However they are worded, all statements below give machine-learned estimates of the named method's results, not calculations or measurements. Some random noise has been added.

In the surrogate r2SCAN+rVV10 description of an interface holding H impurities at 8.9e14 cm⁻² between Cu(111) and Al2O3(0001) (corundum structure) (remark: this method failed a lab check: a work of adhesion's change between two substrates), the relaxed work of separation (impurity left on the energetically preferred surface) is 0.7 J/m2.
The surrogate r2SCAN data give the relaxed work of separation (impurity left on the energetically preferred surface) for Ni(001) on HfO2(001) (baddeleyite structure) with 1.3e15 S atoms per square centimetre where the two meet (remark: not checked against measurements) as 0.1 J/m².
What does surrogate r2SCAN give for the work of separation after relaxation of Ni(111) on Ti-ended 312 MAX-type Ti3AlC2(0001) with 6.2 atoms of N per square nanometre trapped beneath the film (remark: not checked against measurements)? 3.3 J/m2.
Note on Sn(100)/MoO2(010) (tugarinovite structure) with an amount of P equivalent to 2/3 ML between film and substrate (remark: this method has passed no lab check, and failed one on pairs that react): relaxed separation work with surrogate r2SCAN+rVV10 is about 0.6 J/m².
Surrogate r2SCAN+rVV10 work of adhesion (energy per area to part the interface into relaxed surfaces, leaving the impurity where the energy is lower) for the CuAu(101)/molybdenum disilicide-type WSi2(101) boundary decorated with 3.7 atoms/nm² of Al (remark: this method has passed no lab check, and failed one on pairs that react): about 2.8 J/m².
Turning to Ag(111) on fluorite-type NiSi2(111) with a sheet density of 1.4e15 F atoms per cm² where the two meet (remark: this method has passed no lab check, and failed one on pairs that react), the surrogate r2SCAN+rVV10 film-substrate work of separation (including relaxation, with the impurity remaining on the surface where it is more stable) amounts to 0.43 J/m2.
The surrogate r2SCAN number for the interfacial work of separation of a film of Rh(111) on monazite-type LaPO4(010) with Mg at 5.8 atoms per nm² at the interface (remark: not checked against measurements) is 0.92 J/m2.
Going by surrogate r2SCAN, the relaxed work of separation (cost per unit area of detaching the film, with the impurity on the more favourable face) for an interface holding Cl at a dose of 1.4e15 cm^-2 between Mo(110) and YF3(010) (β-YF3 structure) (remark: not checked against measurements) should be 0.28 J/m2.
With surrogate r2SCAN+rVV10, the relaxed adhesion energy (work per area to split the interface, minimized over which surface keeps the impurity) for a layer of Pt(001) on a substrate of O-ended delafossite-type PdCoO2(0001) with 7.3e14 N atoms per square centimetre sandwiched between them (remark: this method has passed no lab check, and failed one on pairs that react) is 0.44 J/m2.
The surrogate r2SCAN+rVV10 data give the relaxed separation work for Ag(001) on TaSi2(11-21) (C40 structure) with S impurities at 1.0e15 cm⁻² trapped beneath the film (remark: this method has passed no lab check, and failed one on pairs that react) as 1.3 J/m2.
Method: surrogate r2SCAN; property: interfacial work of separation (both surfaces relaxed, impurity retained by the one that binds it more strongly); structure: the Rh(111)/PtCoO2(11-20) (delafossite structure) stack with 0.33 ML of B between the layers (remark: not checked against measurements); value: 2.8 J/m².
The surrogate r2SCAN+rVV10 work of separation (relaxed separated slabs minus the joined interface, per unit area, with the impurity on its preferred side) for Mo(110) deposited over N at 7.1 atoms per nm² on pseudobrookite-type Ta3N5(110) (remark: this method failed its lab check) is about 1.57 J/m².
